Machine-learning estimates, not calculations

Crystal & Symmetry & Case & Functional & Migration barrier [eV] \\
\hline
anatase titanium dioxide & - & Fe$_{i}$ migration, net charge 0 & ML-estimated r²SCAN & 0.73 \\
gallium arsenide & - & C–vacancy pair moving on the As sublattice, net charge 0 & ML-predicted r²SCAN & 2.62 \\
Si2N2O & Cmc21 & Cu migration by the interstitial mechanism, orthorhombic, charge -1 & ML-r²SCAN & 0.42 \\
zircon-type hafnium silicate & - & Ga$_{i}$ migration, singly negative & ML-estimated r²SCAN & 0.49 \\
ordered ferroelectric Hf$_{0.5}$Zr$_{0.5}$O$_2$ & - & Fe$_{i}$ migration, net charge 0 & ML-r²SCAN & 1.44 \\
ZrO2 & P42/nmc & W migration by the interstitial mechanism, tetragonal, charge +2 & ML-predicted HSE06 & 2.21 \\
HfO2 & P21/c & Fe migration by the vacancy mechanism, monoclinic, on Hf's site, paired with a vacancy of Hf, charge 0 & ML-estimated HSE06 & 3.04 \\
rock-salt titanium carbide & - & Ag–vacancy pair moving on the Ti sublattice & ML-r²SCAN & 4.8 \\
indium phosphide & - & interstitial vanadium diffusion, net charge +4 & estimated r²SCAN & 2.01 \\
ZnTe & F-43m & Zr migration by the vacancy mechanism, zinc-blende, on Zn's site, paired with a vacancy of Zn, charge 0 & ML-estimated r²SCAN & 1.47 \\
3C-silicon carbide & - & P$_{i}$ migration, triply positive & estimated r²SCAN & 2.63 \\
bixbyite scandium oxide & - & Te$_{i}$ migration, doubly positive & surrogate r²SCAN & 1.63 \\